Surrogate-model predictions

Bi migration by the interstitial mechanism in HfO2 (space group P21/c) (monoclinic, charge +1) was studied in ML-predicted HSE, where its migration barrier equals 2.12 eV.
Within surrogate HSE, Be on C's site next to Ti on Si's site in 4H-SiC (space group P63mc) (remark: shallow levels aren't counted) is found to have a transition level above valence band (+1/0) of 0.38 eV.
Within ML-HSE, Cl in an interstitial position neighboring substitutional Pd in Si is found to have a binding energy (positive if they attract) (Pd_Si(-1) + Cl_i(0) → Pd_Si–Cl_i(-1)) of 1.34 eV.
Within ML-predicted HSE, a N substitutional on O neighboring an I substitutional on O in theta-Al$_{2}$O$_{3}$ is found to have a binding energy (positive if they attract) (I_O(+2) + N_O(+2) → I_O–N_O(+4)) of -0.22 eV.